Rough figures, taken from calculations and perturbed at random

According to approximate hybrid DFT (HSE06), an O–F defect pair (O(C)–Fᵢ) in 4H-carborundum has a binding energy (positive if they attract) (between neutral defects) of 4.43 eV.
According to approximate hybrid DFT (HSE06), C on Ga's site next to O on N's site in wurtzite GaN (P63mc) has a binding energy (positive if they attract) (between neutral defects) of 1.53 eV.
According to approximate hybrid DFT (HSE06), a Zn–H defect pair (Zn(Al)–Hᵢ) in aluminium nitride (AlN) has a binding energy (positive if they attract) (Zn_Al(-1) + H_i(-1) → Zn_Al–H_i(-2)) of -0.13 eV.
According to approximate hybrid DFT (HSE06), a Sn–Ta defect pair (Sn(Hf)–Ta(Hf)) in baddeleyite-type hafnium dioxide (remark: some electrons of Sn_Hf–Ta_Hf(-2) may be the host's own) has a transition level below conduction band (-1/-2) of 0.61 eV.
At the approximate hybrid DFT (HSE06) level, an Al–F defect pair (Al(Zr)–F(O)) in hafnium zirconate (HfZrO₄) (Pc, No. 7) (ordered alloy phase) shows a binding energy (positive if they attract) (Al_Zr(0) + F_O(+1) → Al_Zr–F_O(+1)) of 0.1 eV.
At the approximate hybrid DFT (HSE06) level, Hf on Zr's site next to Nb on Zr's site in monoclinic ZrO2 (P21/c) shows a transition level above valence band (+1/0) of 3.58 eV.
At the approximate hybrid DFT (HSE06) level, interstitial H next to interstitial O in α-quartz SiO2 (P3221) shows a binding energy (positive if they attract) (between neutral defects) of 3.42 eV.
At the approximate hybrid DFT (HSE06) level, a N–Zn defect pair (N(O)–Zn(Ga)) in β-gallia (C2/m, No. 12) shows a binding energy (positive if they attract) (N_O(+1) + Zn_Ga(-1) → N_O–Zn_Ga(0)) of 0.11 eV.
According to approximate hybrid DFT (HSE06), a N–P defect pair (N(O)–P(Si)) in zirconium(IV) silicate (ZrSiO₄) (I4₁/amd, No. 141) has a binding energy (positive if they attract) (between neutral defects) of 4.96 eV.